Estimates, from a fitted model

# ML-estimated thermal conductivity κ [W/(m K)]; ML-estimated highest optical phonon frequency [THz]
Ca4EuBi3O10: 1.74 19.9
Pt0.97S1.8Zn0.2: 8.8 11.5
Re3As4 (C2/m, no. 12): 10.1 8.84
SrBe2As2: 8.7 15.3
H10Na2O8Pb: 1.67 82.4
SrMn4Nb2O10: 2.07 23.0
RbBiSeO: 0.72 15.3
BaLiGaSe3 (Pnma): 1.21 10.6